formula & method & remark & mass density [g/cm3] \\
\hline
non-crystalline In0.5Hf0.41Cr0.09 & ML-r2SCAN & a learned potential made the glass & 10.6 \\
Ge0.58Hf0.19Ga0.13Y0.1O1.885 glass & ML-r2SCAN+rVV10 & a learned potential made the glass & 5.4 \\
AlSiOxNy glass (Al:Si = 68:32, O:N = 46:54) & ML-r2SCAN+rVV10 & a learned potential made the glass & 3.0 \\
Si0.58Ba0.22Al0.2O1.68 glass & ML-r2SCAN+rVV10 & a learned potential made the glass & 3.2 \\
amorphous Hf86Nb14 oxynitride with 16% N & ML-r2SCAN+rVV10 & a learned potential made the glass & 9.0 \\
amorphous Hf95N5 oxide & ML-r2SCAN+rVV10 & a learned potential made the glass & 9.3 \\
Zr0.43Si0.37La0.2O1.9 glass & ML-r2SCAN+rVV10 & a learned potential made the glass & 4.6 \\
Al0.46Ga0.45Sn0.09O1.545 glass & ML-r2SCAN+rVV10 & a learned potential made the glass & 4.5 \\